As2Te2Se (R-3m), H interstitial (H_i) | an ML model of the study of a defect (r²SCAN+rVV10, against HSE06's band edges) (remark: further charges may be stable) | defect formation enthalpy at mid-gap EF under the growth conditions most favourable to the defect: 1.51 eV
Ga4SnO8 (C2/m), Ni interstitial (Ni_i) | an ML model of the study of a defect (r²SCAN, against HSE06's band edges, with one trapped carrier's self-interaction removed) (remark: further charges may be stable) | defect formation enthalpy at mid-gap EF under the growth conditions most favourable to the defect: -0.02 eV